Estimated by a model fitted to DFT

compound, theory, remark, work of interfacial separation [J/m2]
cubic PaAs (100)/tetragonal Pt3Ge (112), ML-predicted r2SCAN+rVV10, -, 3.07
I41/amd ThSiO4(110) on Pmn21 Cu3PSe4(110), ML-predicted r2SCAN+rVV10, -, 0.55
cubic PmPo (100)/rhombohedral Y2C (0001), ML-predicted r2SCAN+rVV10, -, 1.65
orthorhombic W2C (010)/cubic ErMg (110), ML-predicted r2SCAN+rVV10, -, 3.92
orthorhombic GeS (001)/orthorhombic InPO4 (011), ML-predicted r2SCAN+rVV10, -, 0.61
tetragonal MoSi2 (110)/hexagonal Be (0001), ML-predicted r2SCAN+rVV10, -, 3.03
cubic GaAs (100)/cubic CaSe (100), ML-predicted r2SCAN+rVV10, -, 0.74
cubic TiTc (100)/orthorhombic Ti9Se2 (010), ML-predicted r2SCAN+rVV10, -, 4.13
cubic V3Sn (111)/orthorhombic WTe2 (001), ML-predicted r2SCAN+rVV10, -, 1.69
tetragonal NbPd3 (001)/cubic LuRh2 (100), ML-predicted r2SCAN+rVV10, -, 4.52
I41/amd Mo2N(001) on P4/nmm ThOTe(001), ML-predicted r2SCAN+rVV10, this method failed a lab check: work of separation, 1.09
C2/m CuAl(001) on Pm-3m CsAu(110), ML-predicted r2SCAN+rVV10, this method failed a lab check: work of separation, 1.19